In0.1875Ga0.8125As0.6875Sb0.3125/In0.6875Ga0.3125As0.9375Sb0.0625 on AlAs0.375Sb0.625(001) was studied in ML-HSE06 + spin-orbit coupling (remark: this method failed a lab check), where its barrier height for holes going from In0.1875Ga0.8125As0.6875Sb0.3125 to In0.6875Ga0.3125As0.9375Sb0.0625 equals 0.25 eV.